Neural-network predictions

Cs6Ge4I7Cl7 (Aea2, no. 41) / ML-DFT-HSE06 / estimated electronic band gap 1.81 eV
Ca3Ge2O7 (P2_1/m, no. 11) / ML-DFT-HSE06 / estimated electronic band gap 5.15 eV
GaRe3S4Cl2 (P-1, no. 2) / ML-DFT-HSE06 / estimated electronic band gap 2.48 eV
CsSrPuCl6 (P-31c, no. 163) / ML-DFT-HSE06 / estimated electronic band gap 3.84 eV
Bi4HgTe7 (P-3m1, no. 164) / ML-DFT-HSE06 / estimated electronic band gap 0.58 eV
Mg2SMoO6 (P1, no. 1) / ML-DFT-HSE06 / estimated electronic band gap 2.39 eV
La3Ta2N5S2 (I4/mmm, no. 139) / ML-DFT-HSE06 / estimated electronic band gap 0.97 eV
Ca2Ag2F7 (C2/m) / ML-DFT-HSE06 / estimated electronic band gap 0.91 eV
Pb4As2S6ICl (Pmn21) / ML-DFT-HSE06 / estimated electronic band gap 2.52 eV
CeAgSe2 (I4_1md, no. 109) / ML-DFT-HSE06 / estimated electronic band gap 1.96 eV
Ca3Sc3Fe5B6O24 (R-3, no. 148) / ML-DFT-HSE06 / estimated electronic band gap 3.67 eV
Ca2MnInO5 (P21) / ML-DFT-HSE06 / estimated electronic band gap 3.10 eV
Sc2FeN3 (C2/c, no. 15) / ML-DFT-HSE06 / estimated electronic band gap 1.48 eV
In3LiP3S8 (P2_1/m, no. 11) / ML-DFT-HSE06 / estimated electronic band gap 0.99 eV
IrV2NO8 (C2, no. 5) / ML-DD-r2SCANH with spin-orbit coupling / estimated electronic band gap 2.16 eV
K2Na2BeSb2 (C2/m, no. 12) / ML-DFT-HSE06 / estimated electronic band gap 1.81 eV
Cs6GaSb3 (P1, no. 1) / ML-DD-RSH-CAM with spin-orbit coupling / estimated electronic band gap 1.46 eV
BiSr4O(BO3)3 (Cm, no. 8) / ML-DFT-HSE06 / estimated electronic band gap 4.64 eV
AgMo(SO4)2 (C2/m, no. 12) / ML-DFT-HSE06 / estimated electronic band gap 3.84 eV
ErAgSn (P6_3mc, no. 186) / ML-DFT-HSE06 (remark: 4f levels left out) / estimated electronic band gap 0.00 eV
K2CdSeS (P2_1/m, no. 11) / ML-DFT-HSE06 / estimated electronic band gap 2.49 eV
Sc2RuAg (Fm-3m, no. 225) / ML-DFT-HSE06 / estimated electronic band gap 0.00 eV
MnZrSnO6 (P4_2nm, no. 102) / ML-DFT-HSE06 / estimated electronic band gap 2.75 eV
Zn8BiAs7 (F-43m) / ML-HSE06 with spin-orbit coupling / estimated electronic band gap 0.00 eV
Pd2MgSbSe4 (I-42m, no. 121) / ML-DFT-HSE06 / estimated electronic band gap 0.00 eV
LaAg(SeO4)2 (P-3m1) / ML-DFT-HSE06 / estimated electronic band gap 4.68 eV
Y7GaP8 (F-43m) / ML-DD-RSH-CAM with spin-orbit coupling / estimated electronic band gap 0.48 eV
cuspidine-type La4Ga2O9 / ML-DFT-HSE06 / estimated electronic band gap 5.30 eV
SrSn(PO4)2 (P-3, no. 147) / ML-DFT-HSE06 / estimated electronic band gap 5.84 eV
C18H18S4 (P2_1/c, no. 14) / ML-DFT-HSE06 / estimated electronic band gap 3.05 eV
LiGaO3·H2O (P21/m) / ML-DFT-HSE06 / estimated electronic band gap 5.26 eV
Ba3Ga2Sb4 (Pnma, no. 62) / ML-HSEsol / estimated electronic band gap 0.64 eV